These calculated values have been blurred a little, so none is exact

approximate r2SCAN predicts that Ge interstitial [+2] in GaP (zinc-blende) has a hopping barrier for long-range diffusion (in all three dimensions) of 1.03 eV. approximate HSE06 gives Pd interstitial [+2] in Sc2O3 (bixbyite, unpaired electrons: 2) (remark: If the spin changes on the way, to 0 unpaired electrons, the barrier in r2SCAN could be as low as 1.37 eV; If the spin changes on the way, to 0 unpaired electrons, the barrier in HSE06 could be as low as 1.28 eV) a long-range migration barrier (in all three dimensions) of 2.03 eV.